README: all listed values are machine-learned estimates of what the stated method would give and should not be cited as calculations or measurements. Some random noise has been added.

Using ML-estimated HSE06, we find that the pair dissociation energy (energy needed to split the neutral pair into isolated neutral defects) for the first-neighbour pair formed by the Ta-on-B substitution and Y substituting for B in BN (P63/mmc) is 1.61 eV.
The short answer is that the ML-estimated HSE06 defect-defect binding energy for one Mn atom in an interstitial position as a nearest neighbour of a single Se atom replacing O in InGaZnO4 (remark: all defects neutral) is about -0.1 eV.
As for a defect pair in β-Ga2O3 with the Mo_Ga substitutional defect next to the As-on-Ga substitution, the association energy (energy released on pairing, with all species neutral) with ML-estimated HSE06 comes out at 0.0 eV.
Modelling Pt on the Te sublattice as a nearest neighbour of the Mo monovacancy in monolayer MoTe2 (remark: all defects neutral) with ML-estimated HSE06, one finds that the defect-defect binding energy is 1.77 eV.
According to ML-estimated HSE06, the binding energy for wurtzite BeO with the Pt-on-Be substitution sitting right next to a single O interstitial (remark: all defects neutral) equals 6.18 eV.
With the ML-estimated HSE06 functional, the neutral-state binding energy for a single O atom replacing S as a nearest neighbour of Br on the S sublattice in zinc-blende ZnS works out to 0.9 eV.
When substitutional P on the Y site and the P-on-Y substitution on neighbouring sites in bixbyite Y2O3 (remark: all defects neutral) is treated with ML-estimated HSE06, the defect-pair binding energy is 1.8 eV.
Property: association energy (energy released on pairing, with all species neutral); system: the nearest-neighbour pair of Re at a site normally held by Mo and one Cl atom in place of a host Se atom in monolayer MoSe2; ML-estimated HSE06 value: 1.3 eV.
For the pairwise binding energy for the Br-on-N substitution directly beside Zn on the Si sublattice in β-Si3N4 (remark: all defects neutral), the ML-estimated HSE06 value is 7.1 eV.
The neutral-pair binding energy (positive when the pair is more stable than its separate neutral parts) for the Ti_i defect as a nearest neighbour of one S atom in an interstitial position in SiC (P63mc), according to ML-estimated HSE06, is 2.8 eV.
For Si3N4 (P63/m) containing Ag at a site normally held by Si and an extra C atom between lattice sites as nearest neighbours, we find the ML-estimated HSE06 binding energy (neutral pair relative to its separate neutral parts, positive if bound) to be 5.93 eV.
Evaluating the binding energy (drop in energy from two distant neutral defects to one neutral pair) for a single Nb interstitial in the first coordination shell of Ag at an interstitial site in GaSb with ML-estimated HSE06 gives about 0.60 eV.
In the ML-estimated HSE06 description of substitutional B on the Zr site and an empty O lattice site on neighbouring sites in monoclinic ZrO2 (remark: all defects neutral), the pairwise binding energy is about 3.4 eV.
In the case of the 1NN complex of the Br-on-O substitution with one F atom in an interstitial position in TiO2 (P42/mnm) (remark: all defects neutral), the defect-defect binding energy from ML-estimated HSE06 is 2.5 eV.
Turning to one Al atom in an interstitial position and the C-on-O substitution in adjacent positions in the LaAlO3 (R-3c) lattice, the ML-estimated HSE06 association energy (energy released on pairing, with all species neutral) amounts to about 5.6 eV.
The predicted pair binding energy (neutral charge states, negative if unbound) for the Mo-on-Al substitution paired with Mg on the Al sublattice at nearest-neighbour distance in LaAlO3 (R-3c), using ML-estimated HSE06, is 1.5 eV.
In this work, the defect binding energy (pair and separate parts all uncharged, positive means bound) for a pair of adjacent defects in CeO2 (Fm-3m) comprising a single Li atom replacing Ce and Ga at a site normally held by Ce at the ML-estimated HSE06 level is 0.24 eV.
The value we adopt for the ML-estimated HSE06 neutral binding energy (referenced to the two isolated neutral defects, positive if pairing is favoured) of Bi occupying one Ga site with interstitial H as its nearest neighbour in Ga2O3 (C2/m) is 1.1 eV.
